Machine-learning estimates, not calculations

ML-r2SCAN+rVV10 gives a film of TmOI(001) on HfSiO₄(101) a work of separation per unit area of 0.37 J m-2.
ML-r2SCAN+rVV10 gives a film of ThIr₅(112̄1) on GeF₂(101) (remark: this method failed a lab check: work of separation) a work of separation per unit area of 2.39 J m-2.
ML-r2SCAN+rVV10 gives a film of MgB₂(0001) on TaC(100) a work of separation per unit area of 3.12 J m-2.
ML-r2SCAN+rVV10 gives a film of rhombohedral Al₂O₃(011̄2) on BeO(101̄0) a work of separation per unit area of 1.18 J m-2.
ML-r2SCAN+rVV10 predicts that a film of Ru(101̄0) on Nb(110) has a work of separation per unit area of 5.9 J m-2.
ML-r2SCAN+rVV10 gives a film of NdGa₂(101̄1) on SnO(001) (remark: this method failed a lab check: work of separation) a work of separation per unit area of 0.78 J m-2.
ML-r2SCAN+rVV10 predicts that P6222 TaGe2(0001) on I4/mcm W5Si3(110) has a work of separation per unit area of 3.91 J m-2.
ML-r2SCAN+rVV10 gives a film of β-Co(111) on La₂Pd₂O₅(100) (remark: this method failed a lab check: work of separation) a work of separation per unit area of 1.46 J m-2.
ML-r2SCAN+rVV10 gives a film of K₂SnCl₆(111) on InSe(0001) [P6₃/mmc] a work of separation per unit area of 0.23 J m-2.
ML-r2SCAN+rVV10 gives a film of hexagonal NbN(101̄2) on K₂PdCl₆(100) (remark: this method failed a lab check: work of separation) a work of separation per unit area of 2.32 J m-2.
ML-r2SCAN+rVV10 predicts that a film of CuAu₃(100) on ThCl₄(001) (remark: this method failed a lab check: work of separation) has a work of separation per unit area of 0.54 J m-2.
ML-r2SCAN+rVV10 gives a film of monoclinic MoO₂(100) on ScAl₃(111) a work of separation per unit area of 2.29 J m-2.
ML-r2SCAN+rVV10 predicts that a film of TiW(100) [bcc (100)] on TiTe₂(0001) has a work of separation per unit area of 2.07 J m-2.
ML-r2SCAN+rVV10 gives a film of CoSn(0001) on BeSe(110) (remark: this method failed a lab check: work of separation) a work of separation per unit area of 1.13 J m-2.
ML-r2SCAN+rVV10 gives a film of ZrRh₃(100) on TaON(111) (remark: this method failed a lab check: work of separation) a work of separation per unit area of 2.62 J m-2.
ML-r2SCAN+rVV10 gives a film of TaSe₃(001) on LiI(110) (remark: this method failed a lab check: work of separation) a work of separation per unit area of 0.25 J m-2.
ML-r2SCAN+rVV10 predicts that a film of RbSmO₂(0001) on InS(101) has a work of separation per unit area of 0.44 J m-2.
ML-r2SCAN+rVV10 gives a film of Sb₂Te₂Se(0001) on t-ZrO₂(001) a work of separation per unit area of 0.33 J m-2.
ML-r2SCAN+rVV10 gives P4/mmm CuAu(001) on Fm-3m RbBr(100) (remark: this method failed a lab check: work of separation) a work of separation per unit area of 0.48 J m-2.
ML-r2SCAN+rVV10 gives a film of GaAsO₄(011̄2) on CsCl(110) a work of separation per unit area of 0.33 J m-2.
ML-r2SCAN+rVV10 predicts that a film of YbIn(110) on ZnAs₂(100) (remark: this method failed a lab check: work of separation) has a work of separation per unit area of 1.34 J m-2.
ML-r2SCAN+rVV10 gives a film of LaZn(110) on t-ZrO₂(001) (remark: this method failed a lab check: work of separation) a work of separation per unit area of 1.63 J m-2.
ML-r2SCAN+rVV10 predicts that a film of TiAl(110) on Ag₂F(101̄0) has a work of separation per unit area of 3.03 J m-2.
ML-r2SCAN+rVV10 gives I4/mmm TiGa3(101) on I-42m Cu2CdSiTe4(110) (remark: this method failed a lab check: work of separation) a work of separation per unit area of 1.32 J m-2.
ML-r2SCAN+rVV10 gives a film of Sc₃InN(110) on NbSe₂(0001) a work of separation per unit area of 2.37 J m-2.
ML-r2SCAN+rVV10 predicts that a film of MoSi₂(001) on ZrAl₃(101) has a work of separation per unit area of 3.08 J m-2.
ML-r2SCAN+rVV10 predicts that a film of TaSb₂(201̄) on NiAl(111) has a work of separation per unit area of 2.07 J m-2.
ML-r2SCAN+rVV10 gives the Sb(0001)–fluorite-type CaF₂(110) interface (remark: this method failed a lab check: a work of adhesion's change between two substrates) an interface separation energy of 0.26 J m-2.
ML-r2SCAN+rVV10 predicts that a film of Sr₂Nb₅O₉(001) on MgO(100) (remark: this method failed a lab check: work of separation) has a work of separation per unit area of 1.86 J m-2.
ML-r2SCAN+rVV10 predicts that a film of NbPd₃(001) on LaCu₂(0001) has a work of separation per unit area of 3.45 J m-2.
ML-r2SCAN+rVV10 gives P63/mmc Re(10-10) on Fm-3m Al(100) a work of separation per unit area of 4.36 J m-2.
ML-r2SCAN+rVV10 gives P63/mmc Pt2B(10-10) on R-3m Al4C3(0001) (remark: this method failed a lab check: work of separation) a work of separation per unit area of 2.43 J m-2.